Properties predicted by machine learning for known or invented materials

ML-r2SCAN+rVV10 predicts that amorphous 89MgO-7BaO-4ZrO$_2$ (mol%) (remark: a learned potential made the glass) has a volumetric mass density of 3.39 g/cm³.